Machine-learning estimates, not calculations

surrogate r2SCAN+rVV10 run on cubic Pt(111) with an orthorhombic Co2Si(100) overlayer finished: separation work = 4.2 J/m2
surrogate r2SCAN+rVV10 run on monoclinic AlNbO4(20-1) with a cubic NdZn(100) overlayer (remark: this method failed a lab check: work of separation) finished: separation work = 2 J/m2
surrogate r2SCAN+rVV10 run on cubic FeNi3(110) with a monoclinic Ni3Sn4(001) overlayer finished: separation work = 3 J/m2
surrogate r2SCAN+rVV10 run on Pnma SrRuO3(010) on I4/mmm Rb2HgO2(001) (remark: this method failed a lab check: work of separation) finished: separation work = 1.8 J/m2